Machine-learning estimates, not calculations

Compound & System & Functional & Remark & E(3+/2+) - E$_{VBM}$ [eV] \\
\hline
monoclinic HfO$_2$ & rhenium incorporated on the hafnium sublattice complexed with fluorine incorporated on the oxygen sublattice & surrogate HSE06 & shallow levels aren't counted & 2.35 \\